Surrogate-model predictions

According to ML-estimated hybrid DFT (HSE06), a nearest-neighbor I_{Te}–In_{Cd} pair in zinc blende cadmium(II) telluride in F4̄3m has a pair binding energy (energy cost of separating the pair) for Fermi energy at the valence band edge of -0.32 eV.